Estimated by a model fitted to DFT

We ran ML-predicted HSE06 on a complex of carbon substituting for oxygen and an I_O substitution in hexagonal La2O3 (remark: shallow levels aren't counted) and found that its transition level for +5/+3 relative to the VBM is 2.66 eV.